BeAlAsTe in P63mc, Te-site N (NTe), growth conditions giving the lowest defect formation energy
functional: ML-r2SCAN with HSE06 band edges
remark: further charges may be stable
formation energy with Fermi level in mid gap: 2.24 eV

Re in contact with 3C-SiC(100)
functional: ML-r2SCAN with HSE06 band edges
remark: this method failed a lab check
electron barrier: 0.55 eV

non-crystalline 33.8Ta2O5–62.1TiO2–4.1Ga2O3 (mol%)
functional: ML-r2SCAN+rVV10
remark: a learned potential made the glass
formation energy: -3.08 eV/atom

MgRh in contact with ZnO(10-10)
functional: ML-DFT (r2SCAN)
interface energy: -0.31 J/m²